Output of a DFT surrogate for real and hypothetical materials (not simulated directly)

With ML-r2SCAN+rVV10 shifted to the HSE06 gap, we obtain for Cu2Pt(NH3)2(CN)6 in P-3m1 a Δn (long-wavelength limit) of 0.112.